formula; symmetry; theory; effective mass of electrons [mₑ]
K₃Cu₃Ta₂S₈; C2/c; ML-r2SCAN+rVV10; 4
As; P2/m; ML-r2SCAN+rVV10; 0.27
RbKAgSb; P2₁/m; ML-r2SCAN+rVV10; 0.4
KSeH; R3m; ML-r2SCAN+rVV10; 0.4
FeH₃C₃NO₂; Pban; ML-r2SCAN+rVV10; 5
Ba₃SV₂O₉; C2/m; ML-r2SCAN+U; 7
GeAs2Se3; P41212; ML-r2SCAN+rVV10; 0.7
GaTi3O6; P-3c1; ML-r2SCAN+U, without spin-orbit coupling, over all directions; 4